At the ML model of a dielectric-dependent hybrid+SOC level, the β-AlIn0.25Ga0.75O3/β-Al1.25In0.25Ga0.5O3 heterojunction, (010) orientation, at the in-plane lattice constant of β-Ga2O3 (remark: this method failed a lab check) shows a CBM of the second layer relative to the first layer of 0.13 eV.
At the ML-r2SCAN+rVV10 level, BaTl4SnTe2S8 (#25) (temperature: 300 K) shows a lattice thermal conductivity κ_l in the absence of isotopic disorder of 0.37 W m⁻¹ K⁻¹.
At the ML-r2SCAN+rVV10 with HSE06 band edges level, a CuAu3 (111) [Pm-3m]/Ga2O3 (0001) [R-3c] Schottky contact (remark: this method failed a lab check) shows an electron barrier height of 1.91 eV.
According to ML-HSE06+SOC, the InGaP (In fraction 0.6875)/In0.25Al0.75As0.875Sb0.125 heterojunction, (001) orientation, at the in-plane lattice constant of GaAs (remark: this method failed a lab check) has a CBM of the second layer relative to the first layer of 0.19 eV.
At the ML-DFT-r2SCAN level, Ba2Cu12Sn3Au3 (Ibam) shows a ħω_p of 3.61 eV.
At the ML-DFT-r2SCAN level, the (100) Ti2AlSi3 surface (#38) shows an E_surf of 1.82 J/m2.
According to ML-r2SCAN+rVV10, a-Ga7Sb5Si28Te60 (remark: a learned potential made the glass) has a mass per unit volume of 4.57 g/cm³.
According to ML-r2SCAN with hybrid band edges, the amorphous Nb0.7Ca0.3O2.05/GaN insulator-semiconductor interface (remark: a learned potential made the glass; this method failed a lab check) has a conduction band offset (insulator relative to the semiconductor) of 1.20 eV.
At the ML-DFT-r2SCAN level, MgPd2Zn3 (C2/c) shows a ħω_p of 5.81 eV.
According to ML-DFT-r2SCAN, HfTi2Al (#156) has a G-modulus of 60 GPa.
According to ML-DFT-r2SCAN, Co4NiRh5 (R3m) has an E_f of 0.04 eV per atom.
At the ML-HSE06+SOC level, the AlAsSb (Sb fraction 0.9375)/InAsP (P fraction 0.625) heterojunction, (001) orientation, at the in-plane lattice constant of InAs (remark: this method failed a lab check) shows a VBM of the first layer relative to the second layer of 0.34 eV.